Estimates, from a fitted model

Columns: ML-estimated fundamental band gap [electron volts]; ML-estimated bulk modulus [GPa]
Nd$_{2}$S$_{2}$O$_{9}$ = 7.3, 90
MnFe12H10O8 = 1.5, 110
MgZrGa$_{2}$O$_{6}$ = 5.2, 170
TlAs$_{3}$ZnS$_{6}$ = 2.1, 22
SrBaSnSe$_{4}$ = 2.2, 28
FeGeN2 = 1.6, 180
Al$_{0.9}$In$_{0.1}$P = 2.5, 90
Li$_{4.3}$Ag$_{0.7}$TlO$_{4}$ = 2.6, 80
Cs$_{2}$SnBr$_{2.67}$Cl$_{3.33}$ = 3.7, 10
Cd$_{2}$SbN$_{3}$ = 1.1, 110
Mn$_{2}$GeH$_{4}$O$_{6}$ = 3.8, 77
Rb$_{2}$BaGe$_{2}$Se$_{6}$ = 2.3, 18
Rb$_{0.96}$Cs$_{0.04}$GeCl$_{3}$ = 3.9, 12
Eu$_{2}$BiSbSe$_{5}$ = 0.8, 47
Li$_{3}$CrP$_{2}$ = 0.56, 44
Ba$_{2}$Ca(FeO$_{2}$)$_{6}$ = 2.6, 90
Bi$_{2}$Ca$_{3}$S$_{9}$Te = 1.5, 39
Cd0.04Hg0.96Cr2S4 (Fd-3m) = 1.3, 90
Cs2SeI6 (P21/c) = 1.3, 12
K2GeCl6 = 3.9, 15
Ba$_{1.75}$Cu$_{5.25}$Ga$_{3}$O$_{9}$F$_{5}$ = 2.5, 80
BaSm$_{0.1}$Gd$_{1.9}$S$_{4}$ = 2.8, 63
NaSb$_{5}$S$_{8}$ = 1.6, 28
LiInTe$_{1.6}$S$_{0.4}$ = 1.9, 30